Estimates, from a fitted model

For each compound: ML-estimated hardness [GPa]; ML-estimated ΔH_f [eV/atom]
GdAs2Be13Pd: 11 -0.32
CeOs3: 6.5 -0.10
La1.95Ce0.05C3: 7.4 -0.34
Fe2B3: 16 -0.27
Zr4AlN3: 2.8 -1.58
ordered Al0.25In0.75Sb: 3.0 -0.18
MnSi2: 12 -0.28
NbPt: 4.6 -0.62
AlB (Pnma, no. 62): 9 -0.12
As0.7Sb0.3S: 0.75 -0.19
Sr5Al11B2Mo2W2: 5.6 -0.28
SiNbCo: 12 -0.70
Hf2OC: 17 -2.05
Tb8Li: 0.75 -0.04
Co17Si2C4 (P21/m, no. 11): 9 -0.08
CrFe2B4: 15 -0.36